Machine-learning estimates, not calculations

| Compound | Functional | Remark | Result |
|---|---|---|---|
| Fm-3m NbC(100) on Fm-3m TiN(100) | ML-estimated r2SCAN+rVV10 | - | work of separation per unit area 1.27 J/m² |
| Pm3̄m RuAl(110)/P6/mmm AlB₂(101̄1) interface | ML-estimated r2SCAN+rVV10 | - | work of separation per unit area 4.03 J/m² |
| Fm3̄m PbSe(110)/Fm3̄m PbS(100) interface | ML-estimated r2SCAN+rVV10 | - | work of separation per unit area 0.46 J/m² |
| Fm3̄m LaN(100)/R3̄m Sb₂Te₂Se(0001) interface | ML-estimated r2SCAN+rVV10 | - | work of separation per unit area 0.59 J/m² |
| P6₃/mmc Co(0001)/R3̄m Ca₂AsI(0001) interface | ML-estimated r2SCAN+rVV10 | this method failed a lab check: work of separation | work of separation per unit area 0.49 J/m² |
| I4/mmm Bi₂O₂Se(101)/R3̄m NaYS₂(101̄1) interface | ML-estimated r2SCAN+rVV10 | - | work of separation per unit area 0.61 J/m² |
| Al(111) deposited on TiO2-terminated SrTiO₃(001) (cubic perovskite structure) | ML-estimated r2SCAN+rVV10 | this method failed a lab check: a work of adhesion's change between two substrates | interface separation energy 1.37 J/m² |
| Pm3̄m YPt₃(100)/Fd3̄m Ge(111) interface | ML-estimated r2SCAN+rVV10 | this method failed a lab check: work of separation | work of separation per unit area 3.03 J/m² |